Calculated results with some random noise added

Task: estimate the approximate HSE06 result for a complex of fluorine at an oxygen site and fluorine on the oxygen site in bixbyite Y2O3.
Answer: pair binding energy (F_O(0) + F_O(0) → F_O–F_O(0)) 1.02 eV

Q: What does approximate HSE06 give for substitutional Zn on the Ga site immediately neighbouring a single In atom replacing Ga in wurtzite GaN?
A: The binding energy with pair and constituents neutral is 0.46 eV.

Task: estimate the approximate HSE06 result for substitutional Si on the Hf sublattice beside Sc substituting for Hf in o-HfO2 (space group Pca21) (remark: the host may rearrange around Sc_Hf–Si_Hf(+2); the host may rearrange around Sc_Hf(+1)).
Answer: charge-conserving binding energy for Sc_Hf(+1) + Si_Hf(+1) → Sc_Hf–Si_Hf(+2) 0.11 eV

Q: What does approximate HSE06 give for S at a site normally held by O paired with one Al atom in place of a host Si atom at nearest-neighbour distance in α-quartz SiO2?
A: The energy released by the reaction Al_Si(+1) + S_O(+1) → Al_Si–S_O(+2) is 3.15 eV.

Q: What does approximate HSE06 give for Al on the Si site paired with an Al_Si substitution in β-Si3N4?
A: The stabilization energy of the pair in Al_Si(0) + Al_Si(0) → Al_Si–Al_Si(0) is -0.02 eV.

Q: What does approximate HSE06 give for Al in place of one Si atom next to a Ga_Si substitution in diamond cubic Si (space group Fd-3m)?
A: The pair binding energy (Al_Si(-1) + Ga_Si(-1) + h⁺ → Al_Si–Ga_Si(-1)) is 0.47 eV.

Task: estimate the approximate HSE06 result for the first-neighbour pair formed by a vacancy on the O sublattice and a single O vacancy in A-La2O3 (remark: v_O–v_O(+4) may not be converged).
Answer: binding energy (attraction positive) for v_O(+2) + v_O(+2) → v_O–v_O(+4) -0.51 eV

Task: estimate the approximate HSE06 result for N on O's site next to interstitial H in rhombohedral LaAlO3.
Answer: binding energy (positive if they attract) (Fermi level at mid-gap) 1.73 eV

Task: estimate the approximate HSE06 result for the As-on-Si substitution with Cl occupying one C site as its nearest neighbour in 4H-SiC (space group P63mc).
Answer: neutral complex dissociation energy 1.78 eV

Q: What does approximate HSE06 give for one N atom in place of a host S atom and one Nb atom in place of a host Mo atom side by side in molybdenite (MoS2) (space group P63/mmc)?
A: The energy lowering upon pairing, N_S(0) + Nb_Mo(-1) → N_S–Nb_Mo(-1) is 0.28 eV.

Task: estimate the approximate HSE06 result for an O vacancy beside Sn at an In site in InGaZnO4 (space group P2/m) (an ordered alloy).
Answer: neutral-state association energy -0.23 eV

Task: estimate the approximate HSE06 result for the nearest-neighbour pair of Al substituting for Ga and Be on the Ga sublattice in beta-Ga2O3.
Answer: complex binding energy for total charge 0 -0.07 eV

Q: What does approximate HSE06 give for a C_Al substitution next to lanthanum on the aluminum site in α-Al2O3 (space group R-3c) (remark: C_Al–La_Al(+3) may not be converged; the host may rearrange around C_Al–La_Al(+3))?
A: The binding energy (Fermi level at the valence band's top) is 0.09 eV.

Q: What does approximate HSE06 give for a single Y atom replacing Ge as a nearest neighbour of Hf at a site normally held by Ge in hexagonal GeO2 (remark: the host may rearrange around Hf_Ge–Y_Ge(+2); Y_Ge can rearrange into a lower defect; the host may rearrange around Y_Ge(+2); a lower state of Y_Ge(+2) may be missing)?
A: The binding energy (positive if they attract) (Hf_Ge(0) + Y_Ge(+2) → Hf_Ge–Y_Ge(+2)) is 0.41 eV.

Q: What does approximate HSE06 give for the nearest-neighbour pair of a single H interstitial and the O vacancy in bixbyite In2O3?
A: The energy gain upon v_O(+2) + H_i(+1) → v_O–H_i(+3) is -0.46 eV.

Q: What does approximate HSE06 give for Cl on O's site next to Cu on Zn's site in zincite (ZnO)?
A: The binding energy associated with Cl_O(+1) + Cu_Zn(0) + e⁻ → Cl_O–Cu_Zn(0) is 0.72 eV.

Task: estimate the approximate HSE06 result for the nearest-neighbour pair of the P monovacancy and the O-on-P substitution in zinc-blende InP (remark: the host may rearrange around O_P–v_P(0)).
Answer: defect-pair binding energy for O_P(+1) + v_P(-1) → O_P–v_P(0) 1.19 eV

Q: What does approximate HSE06 give for a complex of a C_O substitution and a F_i interstitial in monoclinic ZrO2 (remark: C_O–F_i(0) can rearrange into a lower defect; the host may rearrange around C_O–F_i(0); C_O–F_i can rearrange into a lower defect; F_i can rearrange into a lower defect)?
A: The fixed-charge binding energy for C_O(+1) + F_i(-1) → C_O–F_i(0) is 1.9 eV.

Q: What does approximate HSE06 give for a complex of Al in place of one Si atom and an O_N substitution in orthorhombic Si2N2O?
A: The energy released by the reaction Al_Si(-1) + O_N(+1) → Al_Si–O_N(0) is 1.62 eV.

Task: estimate the approximate HSE06 result for a nearest-neighbor pair of interstitial H and Be in place of one B atom in cubic BN.
Answer: fixed-charge binding energy (q = -2) -0.67 eV

Q: What does approximate HSE06 give for a nearest-neighbor pair of a Li_i interstitial and a V_Ga vacancy in zinc-blende GaAs (remark: the atom fills the vacancy; v_Ga can rearrange into a lower defect)?
A: The equilibrium binding energy at mid-gap is 2.28 eV.

Task: estimate the approximate HSE06 result for Hf on Al's site next to Si on Al's site in 2H-AlN.
Answer: binding energy (positive if they attract) (between neutral defects) 1.36 eV

Task: estimate the approximate HSE06 result for La on Hf's site next to Si on Hf's site in Hf0.5Zr0.5O2 in hafnia's polar orthorhombic form, with Hf and Zr in alternate (001) planes (remark: the host may rearrange around La_Hf–Si_Hf(+1)).
Answer: binding energy (attraction positive) for La_Hf(0) + Si_Hf(+1) → La_Hf–Si_Hf(+1) 0.38 eV

Q: What does approximate HSE06 give for the Nb-on-Ti substitution in the first coordination shell of one Al atom in place of a host Ti atom in rutile TiO2 (remark: sensitive to the host's soft mode)?
A: The binding energy of the pair in charge state +2 is 0.01 eV.

Q: What does approximate HSE06 give for Y on Ca's site next to a vacancy of F in CaF2 (space group Fm-3m)?
A: The binding energy when E_F lies at the host's own trapped hole's level is -0.64 eV.

Task: estimate the approximate HSE06 result for a complex of beryllium in place of one gallium atom and zinc in place of one gallium atom in CuAu-I ordered InGaAs2 (space group P-4m2) (an ordered alloy).
Answer: Fermi-level-dependent binding energy at the valence band's top -0.26 eV

Q: What does approximate HSE06 give for a single Al atom replacing Sc next to H at an interstitial site in bixbyite Sc2O3 (remark: Al_Sc–H_i(-1) is lower with its parts further apart)?
A: The pair binding energy (Al_Sc(0) + H_i(-1) → Al_Sc–H_i(-1)) is -0.05 eV.

Q: What does approximate HSE06 give for the As-on-Ge substitution directly beside P substituting for Ge in diamond-cubic Ge?
A: The binding energy evaluated at the valence band's top is -0.68 eV.